Machine-learning estimates, not calculations

When a Na atom occupying a Ga site beside Ag substituting for Ga in β-Ga2O3 in C2/m is calculated with ML-HSE06 (remark: shallow levels aren't counted), the location of ε(-2/-3) above the valence band edge is 2.38 eV.
We ran estimated HSE06 on the 1NN complex of Sn on the Ti sublattice with the Se_O substitutional defect in anatase TiO2 (remark: shallow levels aren't counted) and found that its thermodynamic charge transition level (+2/0) from the valence band is 1.84 eV.
We ran ML-predicted HSE06 on C on O's site next to Sn on Si's site in orthorhombic Si2N2O (remark: shallow levels aren't counted) and found that its transition level above valence band (-2/-4) is 6.2 eV.
When a complex of Nb on the Mo site and a N interstitial in bulk 2H-MoS2 is calculated with estimated HSE06 (remark: shallow levels aren't counted), the ε(0/-1) referenced to the valence band edge is 1.14 eV.